Estimated by a model fitted to DFT

{"compound": "BaO(100) covered by Ga(001)", "method": "ML-estimated r2SCAN+rVV10", "remark": "this method failed a lab check: work of separation", "work of separation [J/m²]": 0.82}
{"compound": "F-43m TiPtGe(110) on P42/nmc ZrO2(100)", "method": "ML-estimated r2SCAN+rVV10", "work of separation [J/m²]": 1.97}
{"compound": "TlCl(110) covered by InNbO₄(110)", "method": "ML-estimated r2SCAN+rVV10", "work of separation [J/m²]": 0.85}
{"compound": "Be(10-10) covered by Co₂B(101)", "method": "ML-estimated r2SCAN+rVV10", "work of separation [J/m²]": 4.51}